Rough figures, taken from calculations and perturbed at random

Task: estimate the approximate HSE06 result for Sr on Hf's site in monoclinic HfO2 (remark: the host may rearrange around Sr_Hf(+2); the host may rearrange around Sr_Hf(+1)).
Answer: position of the +2/+1 level above the VBM -0.01 eV

Q: What does approximate HSE06 give for Sn at a Si site paired with an O_i interstitial in α-quartz SiO2?
A: The +1/0 ionization level above the VBM is 2.13 eV.

Q: What does approximate HSE06 give for a manganese atom occupying a gallium site beside calcium substituting for gallium in wurtzite GaN?
A: The thermodynamic charge transition level (-1/-2) from the valence band is 2.77 eV.

Task: estimate the approximate HSE06 result for the 1NN complex of N at a site normally held by S with the Ta-on-W substitution in bulk 2H-WS2.
Answer: transition level above valence band (-1/-2) 0.76 eV

Task: estimate the approximate HSE06 result for Ti substituting for Al with the C-on-O substitution as its nearest neighbour in α-Al2O3.
Answer: transition level above valence band (-1/-2) 6.3 eV

Task: estimate the approximate HSE06 result for In vacancy in bixbyite In2O3 (remark: the host may rearrange around v_In(+1)).
Answer: E(+1/0) − E_VBM -0.02 eV

Q: What does approximate HSE06 give for Ga on Al's site next to interstitial N in wurtzite AlN?
A: The 0/-1 thermodynamic level (from VBM) is 2.91 eV.

Q: What does approximate HSE06 give for F replacing an O atom next to Ta at a Hf site in HfZrO4 (Pc) (an ordered alloy)?
A: The position of the +1/-2 level above the VBM is 4.74 eV.

Task: estimate the approximate HSE06 result for Zn substituting for Ga paired with a Li_i interstitial in monoclinic Ga2O3.
Answer: +1/0 thermodynamic level (from VBM) 0.56 eV

Q: What does approximate HSE06 give for oxygen in place of one carbon atom paired with a V_Si vacancy in 4H-SiC?
A: The transition level above valence band (0/-1) is 2.07 eV.

Task: estimate the approximate HSE06 result for the Si_Al-V_La complex in rhombohedral LaAlO3.
Answer: (-1/-2) level measured from the valence band maximum 0.72 eV

Task: estimate the approximate HSE06 result for the first-neighbour pair formed by a single Ti atom replacing Zr and the Ga-on-Zr substitution in monoclinic ZrO2.
Answer: ε(-1/-2) above the valence band maximum 3.33 eV

Task: estimate the approximate HSE06 result for one H atom in an interstitial position with P at a site normally held by Si as its nearest neighbour in β-Si3N4 (remark: some electrons of P_Si–H_i(-4) may be the host's own; P_Si–H_i(-4) may not be converged).
Answer: (-2/-4) level measured from the valence band maximum 5.09 eV